Machine-learned estimates follow: all values approximate what the named method would give, and none is a calculation or measurement. Some random noise has been added.

Note that the ML-predicted hybrid DFT (HSE06) pair dissociation energy (energy needed to split the neutral pair into isolated neutral defects) for a complex of one Cu atom in place of a host W atom and Cl occupying one S site at nearest-neighbour separation in 1L WS2 is about 2.93 eV.
We report the ML-predicted hybrid DFT (HSE06) Eb for neutral pair from neutral constituents (positive if bound) for S on Si's site next to interstitial Al in zinc-blende SiGe (F-43m, an ordered alloy) as 2.5 eV.
The ML-predicted DFT (r2SCAN) relaxed work of separation (impurity left on the energetically preferred surface) for a film of Au (111) on MoB (112) (α-MoB structure) with 4.3 F atoms per square nanometre at the interface (remark: not checked against measurements) is 0.8 J m⁻².
ML-predicted hybrid DFT (HSE06) puts the pair binding energy (neutral pair from neutral constituents, isolated defects minus complex) for the Au-N pair (Au_Ga–N_As) in zinc-blende GaAs at about 0.41 eV.
The ML-predicted hybrid DFT (HSE06) number for the association energy (neutral pair from neutral constituents, energy released on pairing) of the C-Hf pair (C_{i}–Hf_{i}) in cubic diamond (C) is 4.6 eV.
The ML-predicted hybrid DFT (HSE06) functional places the pairing energy (neutral pair from neutral constituents, positive if bound) for Li on Ge's site next to interstitial Al in diamond-cubic Ge (Fd-3m) at about 4.07 eV.
Estimated binding energy (positive if they attract) (between neutral defects) for the Li$_\text{i}$–V$_\text{Zn}$ pair in zinc-blende ZnS (F-43m) (ML-predicted hybrid DFT (HSE06)): about 5.03 eV.
The ML-predicted hybrid DFT (HSE06) complex binding energy (positive means attraction) for neutral pair from neutral constituents for a defect pair of a substitutional P dopant and a substitutional Mo dopant in diamond cubic silicon is 2.0 eV.
Evaluating the relaxed separation work for a layer of Ni (111) on a substrate of Ga2O3 (0001) (corundum structure) with B at an areal density of 4.7 nm^-2 sandwiched between them (remark: this method failed a lab check: a work of adhesion's change between two substrates) with ML-predicted r2SCAN+rVV10 gives 3.2 J m⁻².
Turning to an interface between NbGe2 and Ge (110) containing S on a host lattice site (remark: an idealized interface), the ML-predicted DFT (r2SCAN) segregation energy (best interface site versus semiconductor bulk, negative values favour pile-up) amounts to -2.75 eV.
